ML-HSE06 with spin–orbit coupling predicts that the Ge–Ga<sub>0.125</sub>Al<sub>0.875</sub>As heterointerface, (001) orientation, at the in-plane lattice constant of Si<sub>0.5625</sub>Ge<sub>0.4375</sub> has an estimated band gap of Al<sub>0.875</sub>Ga<sub>0.125</sub>As of 1.7 eV.
ML-HSE06 with spin–orbit coupling predicts that the Ga<sub>0.3125</sub>Al<sub>0.6875</sub>N–Al<sub>0.625</sub>In<sub>0.375</sub>N heterointerface, (0001) orientation, at the in-plane lattice constant of GaN has an estimated band gap of In<sub>0.375</sub>Al<sub>0.625</sub>N of 2.7 eV.
ML-HSE06 with spin–orbit coupling gives the Ge<sub>0.9375</sub>Si<sub>0.0625</sub>–Ge<sub>0.1875</sub>Si<sub>0.8125</sub> heterointerface, (110) orientation, at the in-plane lattice constant of Si an estimated band gap of Si<sub>0.8125</sub>Ge<sub>0.1875</sub> of 0.9 eV.
ML-HSE06 with spin–orbit coupling predicts that the Al<sub>0.3125</sub>In<sub>0.6875</sub>P–In<sub>0.0625</sub>Al<sub>0.4375</sub>Ga<sub>0.5</sub>Sb heterointerface, (001) orientation, at the in-plane lattice constant of InP has an estimated band gap of In<sub>0.0625</sub>Al<sub>0.4375</sub>Ga<sub>0.5</sub>Sb of 0.9 eV.
ML-HSE06 with spin–orbit coupling predicts that the In<sub>0.375</sub>Al<sub>0.125</sub>Ga<sub>0.5</sub>As<sub>0.9375</sub>Sb<sub>0.0625</sub>–Mg<sub>0.5625</sub>Cd<sub>0.4375</sub>Se heterointerface, (110) orientation, at the in-plane lattice constant of GaSb has an estimated band gap of Cd<sub>0.4375</sub>Mg<sub>0.5625</sub>Se of 2.3 eV.
ML-HSE06 with spin–orbit coupling gives the InP<sub>0.6875</sub>As<sub>0.3125</sub>–AlAs<sub>0.3125</sub>P<sub>0.4375</sub>Sb<sub>0.25</sub> heterointerface, (001) orientation, at the in-plane lattice constant of GaAs an estimated band gap of AlAs<sub>0.3125</sub>P<sub>0.4375</sub>Sb<sub>0.25</sub> of 1.5 eV.
ML-HSE06 with spin–orbit coupling gives AlAs0.375P0.625/Al0.4375Ga0.5625As0.25Sb0.75 on GaAs(001) an estimated band gap of Al<sub>0.4375</sub>Ga<sub>0.5625</sub>As<sub>0.25</sub>Sb<sub>0.75</sub> of 0.8 eV.
ML-HSE06 with spin–orbit coupling gives the Ge<sub>0.78125</sub>Si<sub>0.21875</sub>–Si heterointerface, (110) orientation, at the in-plane lattice constant of Ge an estimated band gap of Si of 0.8 eV.
ML-HSE06 with spin–orbit coupling predicts that the Ge<sub>0.15625</sub>Si<sub>0.84375</sub>–Al<sub>0.25</sub>In<sub>0.75</sub>P heterointerface, (001) orientation, at the in-plane lattice constant of GaAs has an estimated band gap of In<sub>0.75</sub>Al<sub>0.25</sub>P of 1.9 eV.
ML-HSE06 with spin–orbit coupling gives MgSe/In0.875Ga0.125P on InP(001) an estimated band gap of In<sub>0.875</sub>Ga<sub>0.125</sub>P of 1.4 eV.
ML-HSE06 with spin–orbit coupling predicts that the MgS<sub>0.5</sub>Se<sub>0.25</sub>Te<sub>0.25</sub>–InP<sub>0.4375</sub>Sb<sub>0.5625</sub> heterointerface, (001) orientation, at the in-plane lattice constant of InP has an estimated band gap of InSb<sub>0.5625</sub>P<sub>0.4375</sub> of 0.50 eV.
ML-HSE06 with spin–orbit coupling gives the Ga<sub>0.1875</sub>In<sub>0.8125</sub>As–Cd<sub>0.875</sub>Hg<sub>0.125</sub>S heterointerface, (110) orientation, at the in-plane lattice constant of InP an estimated band gap of Hg<sub>0.125</sub>Cd<sub>0.875</sub>S of 1.9 eV.
ML-HSE06 with spin–orbit coupling gives the In<sub>0.125</sub>Ga<sub>0.875</sub>As<sub>0.9375</sub>P<sub>0.0625</sub>–In<sub>0.25</sub>Ga<sub>0.75</sub>As<sub>0.375</sub>P<sub>0.625</sub> heterointerface, (110) orientation, at the in-plane lattice constant of GaAs an estimated band gap of In<sub>0.25</sub>Ga<sub>0.75</sub>As<sub>0.375</sub>P<sub>0.625</sub> of 1.6 eV.
ML-HSE06 with spin–orbit coupling gives GaAs0.25Sb0.75/AlSb on GaAs(001) an estimated band gap of AlSb of 0.7 eV.
ML-HSE06 with spin–orbit coupling gives the Ga<sub>0.875</sub>In<sub>0.125</sub>As–Zn<sub>0.375</sub>Mg<sub>0.625</sub>Se<sub>0.875</sub>Te<sub>0.125</sub> heterointerface, (001) orientation, at the in-plane lattice constant of InP an estimated band gap of Zn<sub>0.375</sub>Mg<sub>0.625</sub>Se<sub>0.875</sub>Te<sub>0.125</sub> of 2.6 eV.
ML-HSE06 with spin–orbit coupling predicts that the Ge<sub>0.5</sub>Si<sub>0.5</sub>–Ga<sub>0.0625</sub>Al<sub>0.9375</sub>P heterointerface, (001) orientation, at the in-plane lattice constant of Ge has an estimated band gap of Al<sub>0.9375</sub>Ga<sub>0.0625</sub>P of 1.7 eV.
ML-HSE06 with spin–orbit coupling gives the GaAs–In<sub>0.125</sub>Al<sub>0.25</sub>Ga<sub>0.625</sub>As heterointerface, (001) orientation, at the in-plane lattice constant of GaAs<sub>0.5</sub>P<sub>0.5</sub> an estimated band gap of In<sub>0.125</sub>Al<sub>0.25</sub>Ga<sub>0.625</sub>As of 1.5 eV.
ML-HSE06 with spin–orbit coupling predicts that the GaSb<sub>0.4375</sub>As<sub>0.5625</sub>–Ga<sub>0.8125</sub>Al<sub>0.1875</sub>Sb heterointerface, (001) orientation, at the in-plane lattice constant of MgSe<sub>0.3125</sub>Te<sub>0.6875</sub> has an estimated band gap of Al<sub>0.1875</sub>Ga<sub>0.8125</sub>Sb of 0.58 eV.
ML-HSE06 with spin–orbit coupling gives the InSb<sub>0.0625</sub>As<sub>0.9375</sub>–Ga<sub>0.875</sub>In<sub>0.125</sub>Sb heterointerface, (001) orientation, at the in-plane lattice constant of Al<sub>0.5625</sub>Ga<sub>0.4375</sub>Sb an estimated band gap of In<sub>0.125</sub>Ga<sub>0.875</sub>Sb of 0.42 eV.
ML-HSE06 with spin–orbit coupling predicts that the ZnTe–AlSb<sub>0.0625</sub>As<sub>0.9375</sub> heterointerface, (110) orientation, at the in-plane lattice constant of InP has an estimated band gap of AlAs<sub>0.9375</sub>Sb<sub>0.0625</sub> of 1.7 eV.
ML-HSE06 with spin–orbit coupling predicts that the Ga<sub>0.1875</sub>In<sub>0.8125</sub>As–In<sub>0.1875</sub>Al<sub>0.8125</sub>As<sub>0.4375</sub>Sb<sub>0.5625</sub> heterointerface, (001) orientation, at the in-plane lattice constant of InAs has an estimated band gap of In<sub>0.1875</sub>Al<sub>0.8125</sub>As<sub>0.4375</sub>Sb<sub>0.5625</sub> of 1.5 eV.
ML-HSE06 with spin–orbit coupling predicts that the AlP<sub>0.1875</sub>As<sub>0.8125</sub>–Al<sub>0.4375</sub>In<sub>0.5625</sub>P heterointerface, (001) orientation, at the in-plane lattice constant of Si<sub>0.125</sub>Ge<sub>0.875</sub> has an estimated band gap of In<sub>0.5625</sub>Al<sub>0.4375</sub>P of 2.2 eV.
ML-HSE06 with spin–orbit coupling gives the Ge–Ge<sub>0.53125</sub>Si<sub>0.46875</sub> heterointerface, (001) orientation, at the in-plane lattice constant of Ge<sub>0.96875</sub>Sn<sub>0.03125</sub> an estimated band gap of Si<sub>0.46875</sub>Ge<sub>0.53125</sub> of 0.58 eV.
ML-HSE06 with spin–orbit coupling predicts that Si0.8125Ge0.1875/Ge0.96875Sn0.03125 on Si(001) has an estimated band gap of Ge<sub>0.96875</sub>Sn<sub>0.03125</sub> of 0.37 eV.
ML-HSE06 with spin–orbit coupling predicts that the Ga<sub>0.875</sub>Al<sub>0.125</sub>Sb–In<sub>0.4375</sub>Ga<sub>0.5625</sub>As<sub>0.3125</sub>P<sub>0.6875</sub> heterointerface, (001) orientation, at the in-plane lattice constant of AlAs has an estimated band gap of In<sub>0.4375</sub>Ga<sub>0.5625</sub>As<sub>0.3125</sub>P<sub>0.6875</sub> of 1.5 eV.
ML-HSE06 with spin–orbit coupling predicts that the Ga<sub>0.6875</sub>In<sub>0.3125</sub>P–Mg<sub>0.875</sub>Cd<sub>0.125</sub>S heterointerface, (001) orientation, at the in-plane lattice constant of Si<sub>0.0625</sub>Ge<sub>0.9375</sub> has an estimated band gap of Cd<sub>0.125</sub>Mg<sub>0.875</sub>S of 4.0 eV.
ML-HSE06 with spin–orbit coupling predicts that the Ga<sub>0.5</sub>In<sub>0.5</sub>As–Ga<sub>0.25</sub>In<sub>0.75</sub>P heterointerface, (110) orientation, at the in-plane lattice constant of In<sub>0.5</sub>Ga<sub>0.5</sub>As has an estimated band gap of In<sub>0.75</sub>Ga<sub>0.25</sub>P of 1.3 eV.
ML-HSE06 with spin–orbit coupling predicts that the InAs–Al<sub>0.4375</sub>Ga<sub>0.5625</sub>As<sub>0.0625</sub>Sb<sub>0.9375</sub> heterointerface, (110) orientation, at the in-plane lattice constant of InP has an estimated band gap of Al<sub>0.4375</sub>Ga<sub>0.5625</sub>As<sub>0.0625</sub>Sb<sub>0.9375</sub> of 0.9 eV.
ML-HSE06 with spin–orbit coupling gives the AlSb–Al<sub>0.3125</sub>Ga<sub>0.6875</sub>As<sub>0.625</sub>P<sub>0.375</sub> heterointerface, (001) orientation, at the in-plane lattice constant of In<sub>0.375</sub>Al<sub>0.625</sub>As an estimated band gap of Al<sub>0.3125</sub>Ga<sub>0.6875</sub>As<sub>0.625</sub>P<sub>0.375</sub> of 1.4 eV.
ML-HSE06 with spin–orbit coupling gives In0.3125Ga0.6875As/In0.5Al0.5As0.875Sb0.125 on GaSb(001) an estimated band gap of In<sub>0.5</sub>Al<sub>0.5</sub>As<sub>0.875</sub>Sb<sub>0.125</sub> of 0.9 eV.
ML-HSE06 with spin–orbit coupling gives In0.5Ga0.5As0.9375Sb0.0625/AlAs0.3125Sb0.6875 on GaSb(001) an estimated band gap of AlAs<sub>0.3125</sub>Sb<sub>0.6875</sub> of 1.4 eV.
ML-HSE06 with spin–orbit coupling predicts that Ge/In0.125Al0.6875Ga0.1875As0.875P0.125 on Hg0.3125Zn0.6875Se(110) has an estimated band gap of In<sub>0.125</sub>Al<sub>0.6875</sub>Ga<sub>0.1875</sub>As<sub>0.875</sub>P<sub>0.125</sub> of 1.9 eV.